Estimated by a model fitted to DFT

Y2BiO2(101) covered by Au(110) / ML-predicted r2SCAN+rVV10 / work per unit area to separate the interface into two free surfaces 1.42 J/m²
P4/mmm NbIr(101) on Pm-3m CsCl(110) / ML-predicted r2SCAN+rVV10 (remark: this method failed a lab check: work of separation) / work per unit area to separate the interface into two free surfaces 0.68 J/m²
R-3m B13C2(01-15) on P4/mmm TiAlN2(001) [rock salt (100)] / ML-predicted r2SCAN+rVV10 / work per unit area to separate the interface into two free surfaces 2.83 J/m²
Pmmn Ag3Sn(100) on Pm-3m SrHg(110) / ML-predicted r2SCAN+rVV10 / work per unit area to separate the interface into two free surfaces 1.52 J/m²
CoSi2(110) covered by LaCd(110) / ML-predicted r2SCAN+rVV10 / work per unit area to separate the interface into two free surfaces 3.22 J/m²
Ca2Ge(100) covered by cubic CuI(110) / ML-predicted r2SCAN+rVV10 / work per unit area to separate the interface into two free surfaces 0.76 J/m²
Im-3m Nb(110) on R-3m Ba3P2O8(01-15) / ML-predicted r2SCAN+rVV10 (remark: this method failed a lab check: work of separation) / work per unit area to separate the interface into two free surfaces 1.17 J/m²
Li(110) on Si-ended CoSi(111) (FeSi structure) / ML-predicted r2SCAN+rVV10 (remark: this method has passed no lab check, and failed one on pairs that react) / reversible work per unit area to separate the interface into two free surfaces 2.6 J/m²